Estimated by a model fitted to DFT

Crystal; Space group; System; Theory; Remark; Result
bixbyite Y2O3; -; S_O-V_O pair in charge state 0; ML-estimated HSE06; -; rate-limiting migration barrier 2.88 eV
4H-SiC; P63mc; As occupying one Si site paired with Mg on the Si sublattice at nearest-neighbour distance; estimated HSE06; -; defect-pair binding energy for As_Si(+1) + Mg_Si(-2) → As_Si–Mg_Si(-1) 0.9 eV
Si3N4; -; interstitial Sb atoms carrying total charge 0, β-phase; estimated HSE06; -; migration barrier 0.21 eV
m-ZrO2; -; F_i-O_i complex; ML-predicted HSE06; shallow levels aren't counted; -1/-3 level, VBM-referenced 2.6 eV
monoclinic HfO2; P21/c; Be_Hf substitutional defect directly beside the Zr-on-Hf substitution; ML-HSE06; shallow levels aren't counted; transition level for +1/0 relative to the VBM 0.72 eV
Ge-I; -; complex of a Mg_Ge substitution and interstitial Na; ML-HSE06; -; binding energy (positive if they attract) (Fermi level at the valence band's top) 0.72 eV
cubic diamond (C); -; Co occupying one C site directly beside the H interstitial; ML-estimated HSE06; -; complex binding energy, Co_C(-1) + H_i(0) → Co_C–H_i(-1) 1.12 eV
wurtzite AlN; -; substitutional Zn on the Al site next to one Lu atom in place of a host Al atom; surrogate HSE06; -; binding energy (positive if they attract) (between neutral defects) 0.14 eV